Estimates, from a fitted model

Columns: ML-estimated band-gap energy [eV]; ML-estimated Debye temperature [kelvin]; ML-estimated highest phonon frequency [cm⁻¹]
Cs6CaCd3Br14 is 4.21 130 205
C7H14I2O2 (P1, No. 1) is 4.11 210 3480
Ca3Y2O6 is 5.83 510 615
Y2Bi3S7I is 1.31 210 301
K0.92Cs0.08Br is 7.06 160 125
KCdP is 1.05 260 254
CdIn4As4S is 0.59 230 293
AgY0.03Bi1.97I7 is 1.68 110 152
CoAgAsS2 is 1.03 250 414
Rb2CuCl2.6Br1.4 is 1.91 150 307
Rb2Al2Sb2S9 is 2.45 210 489
AgCdSbS3 is 1.91 180 327
In24.57Bi1.43S38 is 2.06 240 357
P2PbSe6 is 1.82 160 474
K2BaCr2Te8 is 0.51 140 259
Sr2ScInSe5 is 2.20 230 289
Mo0.64W0.36S2 is 2.00 290 464
P2/c YSe4P is 1.87 200 476
NiTi0.96Pb0.04O3 is 2.54 580 719
InSi3AsO10 is 5.41 480 1130
Ge0.71Zr0.29O2 is 5.14 660 827
Mg2.91Hg0.09Sb0.995Bi0.995Te0.01 is 0.24 190 246
SiSnS4 is 3.11 230 539
Er4AsInS9 is 2.12 270 390
NaSb(SO4)2 is 4.60 300 1192
Rh0.402V0.268O2 is 1.32 290 958
Y3NiAlS6.44Se0.56 is 1.69 330 472
TlCl0.99F0.01 is 3.35 140 60.3
TbP2FeO8 is 2.63 500 1178
Ce5As2Cl3S9 is 2.27 260 368
SbTe0.25Se0.75I is 1.48 140 212
Sr3ZnIrS6 is 1.72 280 375